{"formula": "ordered Na0.5Li0.5SrBr3", "sg": "R3, rhombohedral", "xc": "ML-r²SCAN+rVV10", "hole mass [m_e]": 5.5}
{"formula": "CsAgS", "sg": "P4/nmm", "xc": "ML-DFT-r2SCAN", "hole mass [m_e]": 1.03}
{"formula": "B2Ge2Se5", "sg": "P-3m1, trigonal", "xc": "ML-r²SCAN+rVV10", "hole mass [m_e]": 0.45}
{"formula": "Na6OsO6", "sg": "R-3", "xc": "ML-DFT-r2SCAN", "hole mass [m_e]": 12.4}
{"formula": "Cs2ErInBr6", "sg": "I4/m, tetragonal", "xc": "ML-r²SCAN+rVV10", "hole mass [m_e]": 0.74}
{"formula": "C28H28N2Ni2O14", "sg": "P-1, triclinic", "xc": "ML-r²SCAN+rVV10", "hole mass [m_e]": 14.2}
{"formula": "TiGePdS3", "sg": "Cc, monoclinic", "xc": "ML-r²SCAN+rVV10", "hole mass [m_e]": 0.62}
{"formula": "CsCe2(PO4)3", "sg": "R-3c, rhombohedral", "xc": "ML-DFT-r2SCAN", "hole mass [m_e]": 3.9}
{"formula": "K3AsS4", "sg": "I-43m, cubic", "xc": "ML-r²SCAN+rVV10", "hole mass [m_e]": 1.83}
{"formula": "Ba4Mg3ZnSb3F25", "sg": "R3m, rhombohedral", "xc": "ML-DFT-r2SCAN", "hole mass [m_e]": 14.8}
{"formula": "TlScZr2Se6", "sg": "Pmn2_1, orthorhombic", "xc": "ML-r²SCAN+rVV10, without spin-orbit coupling, averaged at 300 K, over all directions", "mean hole mass [mₑ]": 0.57}
{"formula": "ordered CsSr0.5Ca0.5Cl3", "sg": "Fm-3, cubic", "xc": "ML-r²SCAN+rVV10", "hole mass [m_e]": 3.9}
{"formula": "SrCrF6", "sg": "C2/m", "xc": "ML-r²SCAN+U", "hole mass [m_e]": 7.5}
{"formula": "K2RbNbO4", "sg": "P2_13, cubic", "xc": "ML-DFT-r2SCAN", "hole mass [m_e]": 17.9}
{"formula": "K2SBr2Cl4", "sg": "I4/m", "xc": "ML-r²SCAN+rVV10", "hole mass [m_e]": 1.53}
{"formula": "Cs2ThBr2Cl4", "sg": "I4/mmm", "xc": "ML-r²SCAN+rVV10", "hole mass [m_e]": 2.27}
{"formula": "Ca2YTaO2F10", "sg": "C2/c, monoclinic", "xc": "ML-r²SCAN+rVV10", "hole mass [m_e]": 20.3}
{"formula": "Sr2Ca2Nb2AlFeO12", "sg": "C2/m, monoclinic", "xc": "ML-DFT-r2SCAN", "hole mass [m_e]": 2.36}
{"formula": "MoSi2O7", "sg": "Cm, monoclinic", "xc": "ML-r²SCAN+U", "hole mass [m_e]": 6.3}
{"formula": "SnH18C18N4", "sg": "P2_12_12_1, orthorhombic", "xc": "ML-r²SCAN+rVV10", "hole mass [m_e]": 6.3}
{"formula": "CaMnFe4O8", "sg": "F-43m, cubic", "xc": "ML-r²SCAN+U", "hole mass [m_e]": 2.39}
{"formula": "SrHgCl4", "sg": "I4_1/a, tetragonal", "xc": "ML-r²SCAN+rVV10", "hole mass [m_e]": 4.3}
{"formula": "NiSi(BO3)2", "sg": "R-3, rhombohedral", "xc": "ML-r²SCAN+U", "hole mass [m_e]": 3.3}
{"formula": "Cs3La2GdO6", "sg": "C2/m, monoclinic", "xc": "ML-DFT-r2SCAN", "hole mass [m_e]": 3.3}